Formula & Symmetry & Case & Theory & Remark & Result \\
\hline
Hf2 S6 Se1 & No. 12 & temp. 300 K & ML-r2SCAN+rVV10 & - & isotopically pure κ$_{ph}$ 4.9 W/m-K \\
Bi(0001) in contact with LaPO$_4$(010) & - & - & ML-r2SCAN+rVV10 & this method failed a lab check & ideal work of separation (W$_{sep}$) 0.27 J/m^2 \\
filled skutterudite Fe$_4$TlSb$_{12}$ & - & - & ML-r2SCAN+rVV10, from the Fermi surface & - & ⟨ω$_p$⟩ 1.61 eV \\
amorphous Ge14Sb49S21Te16 & - & - & ML-r2SCAN+rVV10 & a learned potential made the glass & Young modulus 27.1 GPa \\
Ag2 O2 Te1 & No. 150 & temp. 300 K & ML-r2SCAN+rVV10 & - & isotopically pure κ$_{ph}$ 0.64 W/m-K \\
(102) Be1 Ga2 Te4 surface & No. 121 & - & ML-r²SCAN & - & adsorption energy E$_{ads}$ of H at the r2SCAN level 0.57 eV \\
amorphous La73Hf19Sc8 oxide & - & - & ML-r2SCAN+rVV10 & a learned potential made the glass & energy of formation ΔE$_f$ -3.73 eV/atom \\
LiIn2S3Br & R-3m & - & ML-r²SCAN & - & hole effective mass m$_p$* 1.53 m₀ \\
Au1 In2 Li5 & No. 166 & - & ML-PBEsol & - & ρ(300 K) 13.4 μΩ·cm \\
Al1 La1 O6 Pb1 Zr1 & No. 11 & - & ML-LDA & - & static ε$_r$ 51.4 \\
monolayer ZrSe$_2$/PdBi$_2$ & - & - & ML-r2SCAN+rVV10 & - & energy per unit area to separate the interface into unrelaxed slabs 0.46 J/m^2 \\
amorphous magnesium aluminum tantalum oxide (Mg$_{0.69}$Al$_{0.25}$Ta$_{0.06}$O$_{1.215}$) & - & - & ML-HSE06 & a learned potential made the glass & predicted band gap E$_g$ including band-tail states 4.69 eV \\